1. CoNi2Te5 [C2/m]: ML-r2SCAN+rVV10 saturation magnetization 0.024 T
2. Ac1 Fe1 Ge2 [Cmcm]: ML-r²SCAN saturation magnetization 0.001 T
3. Al24 B6 Nb6 Ru5 [P4/mnc]: ML-r²SCAN saturation magnetization 0.014 T
4. Cr1 Ge2 O6 Rb1 [C2/c]: ML-r2SCAN+U saturation magnetization 0.180 T
5. Gd1 Mg4 [Imma]: ML-r²SCAN saturation magnetization 0.010 T
6. Mg2 Ni1 O4 Zn1 [I4/mcm]: ML-r2SCAN+U saturation magnetization 0.001 T
7. ThMnAlGe [Cmmm]: ML-r²SCAN saturation magnetization 0.002 T
8. In1 V1 W1 [I4/mmm]: ML-r²SCAN saturation magnetization 0.013 T